{"compound": "rhombohedral GdO₆RhSr₃", "space_group": "R3̄c", "method": "ML-r²SCAN", "lattice vibrational free energy at 100 K [meV/atom]": 50.2}
{"compound": "orthorhombic TiNiSn (titanium nickel tin)", "space_group": "Pnma", "method": "ML-r²SCAN", "lattice vibrational free energy at 100 K [meV/atom]": 28.8}
{"compound": "Rb2Ni3Te4", "space_group": "Fmmm", "method": "ML-r²SCAN", "lattice vibrational free energy at 100 K [meV/atom]": 14.1}
{"compound": "Y4O7", "space_group": "P1", "method": "ML-r2SCAN+U", "lattice vibrational free energy at 100 K [meV/atom]": 59.0}
{"compound": "RbMgBP2O8", "space_group": "P-1", "method": "ML-r²SCAN", "lattice vibrational free energy at 100 K [meV/atom]": 97.0}
{"compound": "monoclinic AgBr₅Ca₂", "space_group": "C2/c", "method": "ML-r2SCAN+rVV10", "lattice vibrational free energy at 100 K [meV/atom]": 10.5}
{"compound": "cubic Lu₃O₆Y", "space_group": "Ia3̄", "method": "ML-r²SCAN", "lattice vibrational free energy at 100 K [meV/atom]": 56.5}
{"compound": "AgAlP2Se6", "space_group": "C2", "method": "ML-r²SCAN", "lattice vibrational free energy at 100 K [meV/atom]": 28.2}
{"compound": "monoclinic Cu₂O₃Zn", "space_group": "Cc", "method": "ML-r²SCAN", "lattice vibrational free energy at 100 K [meV/atom]": 55.3}
{"compound": "HoAgS2", "space_group": "Pnma", "method": "ML-r²SCAN", "lattice vibrational free energy at 100 K [meV/atom]": 22.4}
{"compound": "rhombohedral Sb₆Se₁₀Sn", "space_group": "R3̄m", "method": "ML-r2SCAN+rVV10", "lattice vibrational free energy at 100 K [meV/atom]": 10.9}
{"compound": "monoclinic Zn₃(BO₃)₂ (zinc orthoborate)", "space_group": "C2/c", "method": "ML-r²SCAN", "lattice vibrational free energy at 100 K [meV/atom]": 90.2}
{"compound": "tetragonal BrF₂Ge₂I", "space_group": "P4mm", "method": "ML-r²SCAN", "lattice vibrational free energy at 100 K [meV/atom]": 20.6}
{"compound": "monoclinic Ba₂N₃V", "space_group": "C2/c", "method": "ML-r²SCAN", "lattice vibrational free energy at 100 K [meV/atom]": 54.5}
{"compound": "tetragonal FO₄Rb₃Se", "space_group": "I4/mcm", "method": "ML-r²SCAN", "lattice vibrational free energy at 100 K [meV/atom]": 42.3}
{"compound": "monoclinic Ca₂Mg₁₁O₁₃", "space_group": "C2/m", "method": "ML-r²SCAN", "lattice vibrational free energy at 100 K [meV/atom]": 69.0}
{"compound": "Hg6Si2O7", "space_group": "C2/m", "method": "ML-r²SCAN", "lattice vibrational free energy at 100 K [meV/atom]": 52.7}
{"compound": "Ti2SnSi3", "space_group": "C2221", "method": "ML-r²SCAN", "lattice vibrational free energy at 100 K [meV/atom]": 42.6}
{"compound": "Co2(AsO4)Br", "space_group": "P21/m", "method": "ML-r2SCAN+U", "lattice vibrational free energy at 100 K [meV/atom]": 59.6}
{"compound": "monoclinic Cr₃Fe₂O₅S₁₃SbSr₈", "space_group": "Cc", "method": "ML-r2SCAN+U", "lattice vibrational free energy at 100 K [meV/atom]": 38.0}
{"compound": "monoclinic Cu₇O₁₄ZnZr₃", "space_group": "P2₁", "method": "ML-r2SCAN+U", "lattice vibrational free energy at 100 K [meV/atom]": 59.6}
{"compound": "orthorhombic CCa₃Ge₃Hf₂Ni₃", "space_group": "Pnma", "method": "ML-r²SCAN", "lattice vibrational free energy at 100 K [meV/atom]": 33.0}
{"compound": "BaAg2Sn2", "space_group": "P4/nmm", "method": "ML-r²SCAN", "lattice vibrational free energy at 100 K [meV/atom]": 6.6}
{"compound": "monoclinic HgTe₃Tl₄", "space_group": "P2/c", "method": "ML-r2SCAN+rVV10", "lattice vibrational free energy at 100 K [meV/atom]": -4.0}
{"compound": "HgHf2F10", "space_group": "C2/c", "method": "ML-r²SCAN", "lattice vibrational free energy at 100 K [meV/atom]": 44.6}
{"compound": "monoclinic Ba₃P₄Si₂", "space_group": "C2/c", "method": "ML-r2SCAN+rVV10", "lattice vibrational free energy at 100 K [meV/atom]": 32.5}
{"compound": "orthorhombic Ca(OH)Cl (calcium hydroxychloride)", "space_group": "Pnma", "method": "ML-r²SCAN", "lattice vibrational free energy at 100 K [meV/atom]": 107.4}
{"compound": "rhombohedral AlGaMn₃Te₈", "space_group": "R3m", "method": "ML-r²SCAN", "lattice vibrational free energy at 100 K [meV/atom]": 14.5}
{"compound": "trigonal AgLaSe₂", "space_group": "P3m1", "method": "ML-r²SCAN", "lattice vibrational free energy at 100 K [meV/atom]": 10.7}
{"compound": "Ba3SrS4", "space_group": "Cmmm", "method": "ML-r2SCAN+rVV10", "lattice vibrational free energy at 100 K [meV/atom]": 20.0}
{"compound": "monoclinic INaO₆Pb₂", "space_group": "P2₁/c", "method": "ML-r²SCAN", "lattice vibrational free energy at 100 K [meV/atom]": 50.9}
{"compound": "monoclinic Br₂F₁₀Sn", "space_group": "P2₁/c", "method": "ML-r2SCAN+rVV10", "lattice vibrational free energy at 100 K [meV/atom]": 46.5}